Estimates, from a fitted model

For each compound: ML-estimated highest phonon frequency [cm-1]; ML-estimated bulk modulus K [GPa]; ML-estimated enthalpy of formation [eV/atom]
triclinic AuOF3 (space group No. 1) is 900 21 -0.79
NbRuTe4 is 260 46 -0.41
Lu3GeV4S14Tl3 is 440 44 -1.2
Rb3SbO4 is 690 34 -1.8
Co2H3PbN3O9 is 2300 36 -0.70
K3Na3H3BrO4 is 2400 22 -1.6
Ni2CaWO6 is 820 160 -2.1
RbScF4 is 520 49 -3.9
CeSiSb2 is 330 62 -0.68
NaFeP is 380 56 -0.54
Rb3Bi2Cl9 is 280 15 -1.6
CaPb4O5 is 520 31 -1.6
Na3CaNd2Nb3O13 is 810 110 -3.1
CeVS4 is 450 57 -1.5
MnBiS3 is 320 44 -0.59
Hf0.53Zr0.47SiO4 is 1000 230 -3.5
cubic CaFe3Ti4O12 (space group No. 204) is 760 210 -2.8
B2CaZn2 is 600 90 -0.27
Sr3Ta2CdO9 is 850 140 -3.1
K4MnSe4 is 280 19 -1.2
BaSc2Se4 is 280 58 -2.1
Na1.28Cu3.72Mn2Ca3O11 is 660 130 -2.0
Tm5CSb3 is 370 80 -1.0
NiSe1.1S0.9 is 410 80 -0.39
Ba3Zn2Ga12S23 is 420 45 -1.2
triclinic LuH6N2Cl3 (space group No. 2) is 2800 20 -1.1
K2VAsO6 is 1000 30 -2.1
triclinic K7In3O8 (space group No. 2) is 560 47 -1.7
Gd4Co2In0.25Mg0.75Ge4 is 290 90 -0.75
MnAsS3 is 410 32 -0.53
InB2P3Se3S8 is 870 18 -0.40
K2Lu2Ge2IrO10 is 890 100 -2.4